Values estimated by a neural network

| Formula | Functional | Remark | Electron barrier [eV] |
|---|---|---|---|
| amorphous TiMgO3 on GaN | ML-r2SCAN with hybrid band edges | a learned potential made the glass; this method failed a lab check | 1.02 |
| a-Pr0.6Ti0.4O1.7/Si stack | ML-r2SCAN with hybrid band edges | a learned potential made the glass; this method failed a lab check; 4f levels left out | 1.40 |